Output of a DFT surrogate (not simulated directly).

* Mg$_{2}$Ta$_{2}$O$_{6}$F (Fd$\bar{3}$m): ML-DFT-PBEsol B$_{0}$ 161 GPa